Estimates, from a fitted model

For each compound: ML-estimated elastic constant C11 [gigapascals]; ML-estimated thermal conductivity k [W/m·K]; ML-estimated Debye θ [K]
ScAs0.5P0.5 (Fm-3m) = 185 15.8 442
Si0.96Ir0.04 = 167 21.6 530
Si3As4 = 83 9.1 322
Cd$_{3}$Ca$_{5}$ = 45.8 37.9 212
Au$_{4}$Sn = 143 38.4 139
CaH$_{2}$S$_{2}$ = 48.0 7.1 283